{"formula": "face-centered cubic Mg", "case": "isolated Cu solute atom", "xc": "ML-DFT-r2SCAN", "solution energy E_sol (elemental solute reference) [eV]": 0.32}
{"formula": "Bi", "sg": "No. 166", "case": "isolated Sn solute atom", "xc": "ML-r²SCAN+rVV10", "solution energy E_sol (elemental solute reference) [eV]": 0.24}